These calculated values have been blurred a little, so none is exact

* HfO4Zr in #7, Al_Hf-Ga_Hf, ordered alloy: approximate HSE06 hybrid DFT (remark: the host may rearrange around Al_Hf–Ga_Hf(0); the host may rearrange around Al_Hf(+1); the host may rearrange around Ga_Hf(+1)) Eb for Fermi level at the host's own trapped hole's level (positive = bound) 1.09 eV
* GaN, C_N-In_Ga: approximate HSE06 hybrid DFT (remark: C_N–In_Ga(+5) may not be converged; the host may rearrange around C_N(+3)) Eb for p-type limit, EF = Ev (positive = bound) 1.59 eV
* monoclinic HfO2, Si_Hf-V_O: approximate HSE06 hybrid DFT (remark: some electrons of Si_Hf(-2) may be the host's own) Eb for (Si_Hf–V_O)^2- from Si_Hf^2- + V_O^0 (positive = bound) 0.73 eV
* InP, Mg_In-S_P: approximate HSE06 hybrid DFT Eb for (Mg_In–S_P)^0 from Mg_In^- + S_P^+ (positive = bound) 0.88 eV
* Si, Te_Si-Si_i: approximate HSE06 hybrid DFT (remark: the host may rearrange around Te_Si–Si_i(0)) Eb for (Te_Si–Si_i)^0 from Te_Si^0 + Si_i^0 (positive = bound) 2.3 eV
* 4H-CSi in #186, Be_Si-Ga_Si: approximate HSE06 hybrid DFT Eb for n-type limit, EF = Ec (positive = bound) -0.74 eV
* AsGa, Be_Ga-S_As: approximate HSE06 hybrid DFT Eb for EF = Ev + Eg/2 (positive = bound) 0.88 eV
* tetragonal O3SrTi in #140, V_O-V_O: approximate HSE06 hybrid DFT (remark: sensitive to the host's soft mode; the perfect host can distort, which the reference lacks; v_O–v_O(+4) may not be converged) Eb for (V_O–V_O)^4+ from V_O^2+ + V_O^2+ (positive = bound) -0.1 eV